Surrogate-model predictions

{"formula": "Os(0001) on ZrO2(100) (polar orthorhombic hafnia structure)", "xc": "estimated r2SCAN+rVV10", "remark": "this method failed a lab check: a work of adhesion's change between two substrates", "work of separation [J/m²]": 1.82}